However they are worded, all statements below give machine-learned estimates of the named method's results, not calculations or measurements. Some random noise has been added.

If ML-estimated HSE06 is used for an extra Zr atom between lattice sites with H occupying one O site as its nearest neighbour in rock-salt MgO, the resulting neutral-state binding energy is 3.6 eV.
If ML-estimated HSE06 is used for substitutional vanadium on the Ti site next to a single Si atom replacing O in tetragonal SrTiO3, the resulting binding energy (neutral pair relative to its separate neutral parts, positive if bound) is 2.8 eV.
For reference, the ML-estimated HSE06 defect-defect binding energy for 3C-SiC containing a single Si vacancy and Cd substituting for Si as nearest neighbours (remark: all defects neutral) is about 1.0 eV.
At the ML-estimated HSE06 level, the binding energy (cost of moving the two defects far apart, all species neutral) for TiO2 (I41/amd) containing the Cl interstitial and Pd at an interstitial site as nearest neighbours is 2.95 eV.
Entry for Al on the W sublattice in the first coordination shell of Cd substituting for W in bulk 2H-WSe2 (remark: all defects neutral): ML-estimated HSE06 pairwise binding energy = about 1.2 eV.
Entry for a complex of Cl on the O sublattice and interstitial Ni at nearest-neighbour separation in quartz-type GeO2 (remark: all defects neutral): ML-estimated HSE06 pair binding energy = -0.3 eV.
